Machine-learning estimates, not calculations

According to ML-predicted r²SCAN+rVV10, a film of Cu (001) on C54-structured TiSi2 (001) (remark: this method has passed no lab check, and failed one on pairs that react) has an interface separation energy of 3.15 J m⁻². At the ML-predicted r²SCAN+rVV10 level, P63/mmc ZrNi3(10-10) on Pm-3m Pd3Sn(110) shows a work of separation per unit area of 3.48 J m⁻². According to ML-predicted r²SCAN+rVV10, Ce(001) on B2O3(01−11) (trigonal boria structure) (remark: this method failed a lab check: a work of adhesion's change between two substrates) has an interface separation energy of 0.89 J m⁻². At the ML-predicted r²SCAN+rVV10 level, a film of W (110) on Cu2O (111) (remark: this method failed a lab check: a work of adhesion's change between two substrates) shows an interface separation energy of 3.21 J m⁻². At the ML-predicted r²SCAN+rVV10 level, Bi2O2Se (112) [I4/mmm]/K2PtCl4 (201) [P4/mmm] shows a work of separation per unit area of 0.38 J m⁻². At the ML-predicted r²SCAN+rVV10 level, BaAg5 (0001) [P6/mmm]/BeTe (110) [F-43m] (remark: this method failed a lab check: work of separation) shows a work of separation per unit area of 0.77 J m⁻². At the ML-predicted r²SCAN+rVV10 level, Ta2AlC (0001) [P63/mmc]/LaH2 (111) [Fm-3m] shows a work of separation per unit area of 2.48 J m⁻². According to ML-predicted r²SCAN+rVV10, TmAu (110) [Pm-3m]/V2O5 (001) [P21/m] (remark: this method failed a lab check: work of separation) has a work of separation per unit area of 2.88 J m⁻². At the ML-predicted r²SCAN+rVV10 level, P21/c Ba2TiO4(10-1) on Pm-3m Sr3BiN(110) shows a work of separation per unit area of 0.94 J m⁻². At the ML-predicted r²SCAN+rVV10 level, FePd (101) [P4/mmm]/Nb (100) [Im-3m] shows a work of separation per unit area of 3.72 J m⁻². According to ML-predicted r²SCAN+rVV10, Ti (10-11) [P63/mmc]/NiTe2 (0001) [P-3m1] has a work of separation per unit area of 2.72 J m⁻². At the ML-predicted r²SCAN+rVV10 level, Mo3Te4 (10-11) [R-3]/Zr2InN (0001) [P63/mmc] shows a work of separation per unit area of 2.21 J m⁻².